| formula | symmetry | functional | root-mean-square Fermi velocity [×10⁵ m/s] |
|---|---|---|---|
| Y2PN | P4/nmm | ML-r²SCAN | 3.2 |
| MnRh2Si2N | I4/mmm | ML-r²SCAN | 4.0 |
| SbFeS2 | P3m1 | ML-r²SCAN+rVV10 | 5.4 |
| K2Pd4Pt5W2 | Imma | ML-r²SCAN | 3.5 |
| Ba4SrLa3Rh6 | F-43m | ML-r²SCAN | 4.6 |
| Zr7Ni2Cu2 | Imm2 | ML-r²SCAN | 2.2 |
| Y4Pa2Zn3C30 | Pm | ML-r²SCAN | 4.1 |
| Ni4AgAl3 | Pmma | ML-r²SCAN | 5.0 |
| NaHg | Fd-3m | ML-r²SCAN | 9 |
| V2Rh3Cu | Cmmm | ML-r²SCAN | 3.0 |
| Ca6NiGa5 | Cmmm | ML-r²SCAN | 6.6 |
| HfMnPd | P4/nmm | ML-r²SCAN | 3.8 |
| Sc4GeSb2Se | P2/m | ML-r²SCAN | 5.8 |
| SrAu5 | P6/mmm | ML-r²SCAN | 10 |
| Sc2RuGa | Fm-3m | ML-r²SCAN | 5.9 |
| ZrSiAs | Pnma | ML-r²SCAN | 5.2 |